Approximate values from a learned model for materials that may not exist (not first-principles results)

| Compound | Functional | Remark | Result |
|---|---|---|---|
| CdSSe (Se content 18.75%)/InAlAs (In content 31.25%) interface, strained to In0.0625Al0.9375P (001) | ML-HSE06 with spin–orbit coupling | this method failed a lab check | valence band lineup (CdS0.8125Se0.1875 measured from In0.3125Al0.6875As) -1.0 eV |
| Ge/InAlAs (In content 12.5%) interface, strained to GaAs (001) | ML-HSE06 with spin–orbit coupling | this method failed a lab check | valence band lineup (Ge measured from In0.125Al0.875As) 1.1 eV |
| GaAsSb (Sb content 50%)/InGaP (In content 6.25%) interface, strained to InP (001) | ML-HSE06 with spin–orbit coupling | this method failed a lab check | valence band lineup (GaAs0.5Sb0.5 measured from In0.0625Ga0.9375P) 0.4 eV |
| GaSb/GaAs on GaSb(001) | ML-HSE06 with spin–orbit coupling | this method failed a lab check | valence band lineup (GaSb measured from GaAs) 0.2 eV |
| AlGaP (Al content 18.75%)/AlP interface, strained to InAs0.3125P0.6875 (110) | ML-HSE06 with spin–orbit coupling | this method failed a lab check | valence band lineup (Al0.1875Ga0.8125P measured from AlP) 0.4 eV |
| GaAsSb (Sb content 50%)/InAsSb (Sb content 50%) interface, strained to GaSb (001) | ML-HSE06 with spin–orbit coupling | this method failed a lab check | valence band lineup (GaAs0.5Sb0.5 measured from InAs0.5Sb0.5) 0.0 eV |
| GaAs/In0.1875Al0.25Ga0.5625As0.4375P0.5625 interface, strained to Zn0.625Cd0.375Se (001) | ML-HSE06 with spin–orbit coupling | this method failed a lab check | valence band lineup (GaAs measured from In0.1875Al0.25Ga0.5625As0.4375P0.5625) 0.3 eV |
| In0.8125Ga0.1875As/In0.1875Al0.8125As0.75Sb0.25 on AlAs(001) | ML-HSE06 with spin–orbit coupling | this method failed a lab check | valence band lineup (In0.8125Ga0.1875As measured from In0.1875Al0.8125As0.75Sb0.25) 0.2 eV |